Predictions of a model fitted to DFT for materials that may not exist:

crystal & symmetry & system & method & remark & result \\
\hline
arsenene monolayer contacted by Hf(10-10) & - & - & ML-r²SCAN+rVV10 & - & unrelaxed work of separation 5.3 J/m² \\
cubic Sc10Cr3SbN7 & No. 216 & - & ML-r²SCAN+rVV10 & - & bulk modulus 139 GPa \\
cubic YRh3B & No. 221 & - & ML-r2SCAN meta-GGA & - & bulk modulus 197 GPa \\
orthorhombic Sr2YScS5 & No. 36 & - & ML-r²SCAN and r²SCAN+rVV10 & - & electronic permittivity 5.5 \\
Sr3Al2S6 & C2/c & F on S's site & ML-r²SCAN with HSE06 band edges & further charges may be stable & transition level above valence band (+1/0) 3.1 eV \\
amorphous Ga69La18Al13 oxide & - & - & ML-r²SCAN+rVV10 & a learned potential made the glass & Young's modulus 103 GPa \\
trigonal KNaNpF6 & No. 147 & - & ML-HSE06 hybrid DFT & - & estimated band gap 4.2 eV \\
orthorhombic NdCuO3(100) & No. 57 & from the bulk band edges & ML-r2SCAN meta-GGA & 4f levels left out & ionization potential 5.8 eV \\
amorphous Ti5Se73Si22 & - & - & ML-r2SCAN meta-GGA & a learned potential made the glass & static dielectric constant 6.9 \\
tetragonal MgSiS3 & No. 87 & evaluated at temperature T = 300 K & ML-r2SCAN meta-GGA & - & isotopically pure lattice thermal conductivity 2.4 W/(m K) \\
monoclinic Ba2MgWO6(201) & No. 12 & from the bulk band edges & ML-r2SCAN meta-GGA & - & ionization potential 4.5 eV \\
rhodium containing dissolved antimony at 900 kelvin & - & - & ML-r2SCAN meta-GGA & - & free energy of segregation to grain boundaries -0.6 eV \\
InP(110) [F-43m]/KHgF3(100) [Pm-3m] interface & - & - & ML-r²SCAN+rVV10 with HSE06 band edges & - & valence offset (film less substrate) 1.3 eV \\
monoclinic Cs2InGe4Au2Cl15(100) & No. 4 & - & ML-r2SCAN meta-GGA & - & ionization potential 6.6 eV \\
Cu(001) on Li2O(110) (antifluorite structure) & - & - & ML-r²SCAN+rVV10 with HSE06 band edges & - & electron barrier 3.5 eV \\
monoclinic ScBi3S6 & No. 11 & - & ML-r²SCAN+rVV10 & - & hole mass 1.1 m_e \\
monoclinic PbBi2PuBr8 & No. 4 & - & ML-r²SCAN+rVV10 & - & hole mass 7 m_e \\
triclinic Rb15Au4C4Se4I13 & No. 2 & - & ML-r²SCAN+rVV10 & - & shear modulus 6 GPa \\
orthorhombic LaCa2NbN4(110) & No. 31 & from the bulk band edges & ML-HSE06 hybrid DFT & - & ionization potential 3.1 eV \\
Pr2InGe2 & P4/mbm & - & ML-r2SCAN meta-GGA & - & plasma frequency 3.3 eV \\
Zn0.4375Cd0.1875Mg0.375Se0.5625Te0.4375–AlAs heterointerface, pseudomorphic on AlP0.25Sb0.75(001) & - & - & ML-HSE06 + SOC & this method failed a lab check & hole barrier from the first layer into the second -0.4 eV \\
Al0.5625In0.4375As–GaSb heterointerface, pseudomorphic on InAs(001) & - & - & ML-HSE06 + SOC & this method failed a lab check & electron barrier from the first layer into the second 0.3 eV \\
hexagonal CaAu3In2(30-31) & No. 191 & - & ML-RPBE & - & adsorption energy of OOH by RPBE 2.7 eV \\
Cs2PtF6 & P-3m1 & - & ML-r2SCAN meta-GGA & without LO-TO splitting & top optical phonon 579 cm⁻¹ \\